# Surrogate-model predictions for known or invented materials (not calculations)

ML-DFT-r2SCAN predicts that Li₆CoSe₄(10-10) [P6₃mc] (from the bulk band edges) has an IP of 4.42 eV.
ML-DFT-r2SCAN gives the (100) surface of TbGa11Ge2O22 [Cmc21] (from the bulk band edges) (remark: 4f levels left out) an IP of 7.79 eV.
ML-DFT-r2SCAN predicts that Ni₂V₂O₇(1 1 -1) [C2/c] (from the bulk band edges) has an IP of 7.67 eV.
ML-DFT-r2SCAN gives Sr₂CuF₆(3 1 1) [Cmce] (from the bulk band edges) an IP of 6.95 eV.